Estimates, from a fitted model

Columns: ML-estimated average volume per atom [Å^3]; ML-estimated melting point T_m [K]
WSeCl4 27.0 488
Cu3Al4YbO12 8.99 1704
orthorhombic La5Co0.2532Cu6.0768Se7O4 (No. 74) 18.69 1507
ZnSbAg 20.9 844
OsGd6I10 37.4 1170
Bi2ZnLi2Se5 24.2 1053
TiMn3H5.64Li0.36C6N9F7 12.30 659
B0.7Ga0.3N 8.07 1673
NbGe3 16.68 1514
TiDy2S5 19.28 1737
NaGaF4 12.54 960
CeTlGa 25.8 1395
GeB5H11Se3 12.71 429
Dy3C7Al2 12.64 1975
Mo2CdPdO8 13.22 1217
Pd0.86Ta0.14 14.81 1752
CrRbP4H4O10 13.18 849
CoY2NaO5 11.96 1954
BaK4Si3O9 16.25 1414
GeP3N4Cl7 23.6 367
Li0.552Na0.048Sn2As2 25.4 801
NaK3Be2F8 13.96 926
Nd3TlC 26.0 1596
SiB0.6O2.4 12.88 859